Learned estimates of DFT results for materials that may not exist (not first-principles results)

With ML-HSEsol, we obtain for KSbCl₄ [P2/c] a predicted bandgap of 4.07 eV. Calculations on La8Sc8P8Se3S3 [Cmmm] with ML-HSE06 yield a predicted bandgap of 0.00 eV.